Machine-learning estimates, not calculations

Q: What does ML-predicted HSE06 give for the S_O–Zn_Si complex in low quartz (SiO₂)?
A: The binding energy (S_O• + Zn_Si• ⇌ (S_O-Zn_Si)••, energy cost of separating the pair) is 5.92 eV.

Q: What does surrogate HSE06 give for F on As's site next to W on Ga's site in zinc-blende GaAs in F-43m?
A: The binding energy (F_As× + W_Ga• ⇌ (F_As-W_Ga)•, energy cost of separating the pair) is 1.44 eV.

Q: What does ML-estimated HSE06 give for the Va_Ca–Cuᵢ complex in cubic CaF₂ (remark: shallow levels aren't counted)?
A: The (-3/-1) CTL above the VBM is 9.05 eV.

Q: What does ML-predicted HSE06 give for the Be_Si–Sn_C complex in 4H-SiC?
A: The binding energy (Be_Si× + Sn_C• ⇌ (Be_Si-Sn_C)•, energy cost of separating the pair) is 3.35 eV.

Task: estimate the ML-HSE06 result for the Sc_Ga–Ti_Ga complex in α-GaN (remark: shallow levels aren't counted).
Answer: (0/+1) CTL above the VBM 2.85 eV

Q: What does ML-estimated HSE06 give for the Beᵢ–Mnᵢ complex in tetragonal GeO₂?
A: The binding energy (Beᵢ•• + Mnᵢ× ⇌ (Beᵢ-Mnᵢ)••, energy cost of separating the pair) is 0.58 eV.

Q: What does ML-estimated HSE06 give for Be on Ga's site next to W on Ga's site in beta-Ga2O3 in C2/m?
A: The binding energy (Be_Ga′ + W_Ga••• ⇌ (Be_Ga-W_Ga)••, energy cost of separating the pair) is 1.42 eV.

Q: What does ML-r2SCAN give for P migration by the interstitial mechanism in AlN in P63mc (wurtzite, charge +3)?
A: The migration barrier is 1.55 eV.

Task: estimate the surrogate HSE06 result for the Si_Zr–Sn_Zr complex in monoclinic ZrO₂ in P2₁/c (remark: shallow levels aren't counted).
Answer: (-2/0) CTL below the CBM 1.19 eV

Task: estimate the estimated HSE06 result for the B_Hf–F_O complex in monoclinic HfO₂ in P2₁/c (remark: shallow levels aren't counted).
Answer: (0/+1) CTL above the VBM 0.71 eV

Q: What does surrogate HSE06 give for the As_C–Niᵢ complex in diamond (C) (remark: shallow levels aren't counted)?
A: The (0/+1) CTL above the VBM is 2.64 eV.

Q: What does ML-estimated HSE06 give for a substitutional Ga impurity adjacent to a vanadium interstitial defect in diamond cubic Si?
A: The binding energy (Ga_Si′ + vanadiumᵢ•• ⇌ (Ga_Si-vanadiumᵢ)•, energy cost of separating the pair) is 1.1 eV.

Task: estimate the estimated HSE06 result for the Cl_N–Va_N complex in h-BN.
Answer: binding energy (neutral defects, energy cost of separating the pair) 2.21 eV

Q: What does surrogate HSE06 give for the Na_In–Va_In complex in ZB InP?
A: The binding energy (Na_In× + Va_In× + h⁺ ⇌ (Na_In-Va_In)•, energy cost of separating the pair) is 1.53 eV.

Q: What does ML-estimated r2SCAN give for interstitial C diffusion in bixbyite In₂O₃ (net charge +4)?
A: The migration barrier is 1.64 eV.

Task: estimate the ML-HSE06 result for the C_Zr–Li_Zr complex in HfZrO₄ in Pc (atomically ordered alloy) (remark: shallow levels aren't counted).
Answer: (-7/-5) CTL above the VBM 5.42 eV

Q: What does ML-predicted r2SCAN give for interstitial Cr diffusion in bulk 2H-WS₂ (doubly positive)?
A: The migration barrier is 1.02 eV.

Task: estimate the estimated HSE06 result for the Mn_B–Na_B complex in cubic BAs in F4̄3m.
Answer: binding energy (Mn_B× + Na_B× ⇌ (Mn_B-Na_B)×, energy cost of separating the pair) 0.49 eV

Task: estimate the ML-r2SCAN result for Ca migration by the interstitial mechanism in ZrSiO4 in I41/amd (zircon-type, charge +2).
Answer: migration barrier 0.25 eV

Task: estimate the estimated HSE06 result for the Be_Ti–Sb_Ti complex in antiferrodistortive SrTiO₃.
Answer: binding energy (Fermi level at the host's own trapped hole's level, energy cost of separating the pair) 0.16 eV

Q: What does surrogate r2SCAN give for migration of the As_O–Va_O pair in hexagonal La₂O₃ (singly positive)?
A: The migration barrier is 1.99 eV.

Task: estimate the ML-predicted HSE06 result for the P_O–Ta_Sn complex in rutile SnO₂.
Answer: binding energy (neutral defects, energy cost of separating the pair) 1.14 eV

Task: estimate the surrogate HSE06 result for the N_O–Zn_Ga complex in InGaZnO₄ in P2/m (atomically ordered alloy) (remark: shallow levels aren't counted).
Answer: (-2/-1) CTL above the VBM 2.81 eV

Task: estimate the ML-predicted r2SCAN result for migration of the Ca_Ni–Va_Ni pair in orthorhombic NiSi.
Answer: migration barrier 2.54 eV